Machine-learning estimates, not calculations

| Formula | Space group | System | Theory | Remark | Result |
|---|---|---|---|---|---|
| Si2N2O | Cmc21 | K on Si's site next to Te on O's site | ML-estimated HSE06 | - | E_b for K_Si⁻¹ + Te_O⁰ ⇌ (K_Si–Te_O)⁻¹ (positive if bound) 3.2 eV |
| 4H-SiC | P6_3mc, no. 186 | (Ge_Si–Li_i) defect complex | estimated HSE06 | - | E_b for Ge_Si⁰ + Li_i⁺¹ ⇌ (Ge_Si–Li_i)⁺¹ (positive if bound) 0.12 eV |
| AlN | - | (Ba_Al–Ti_Al) defect complex | ML-predicted HSE06 | shallow levels aren't counted | acceptor level (0/−1) above E_v 4.24 eV |
| Si | - | silicon-vacancy-assisted migration of silicon-site hydrogen, 1- charge state | ML-HSE06 | - | migration barrier 1.81 eV |